{"compound": "MgP₂N₄", "space_group": "R-3", "system": "substitutional Zn impurity at the P site (ZnP)", "method": "ML-r²SCAN+rVV10, against HSE06's band edges", "ionization energy of the deepest defect level, measured from the nearer band edge [eV]": 1.56}